# Values estimated by a neural network

Calculations on a (012)-oriented surface of Ca4Ga2Ge5 (P2/m, No. 10) with an ML model of the study of adsorption in HSE06 (starting from r²SCAN's structures) yield a HSE06 ΔE_ads(H) of -0.29 eV.
With ML-r²SCAN+U+rVV10, we obtain for Mg3NiO4 (P4/mmm) a K_0 of 180 GPa.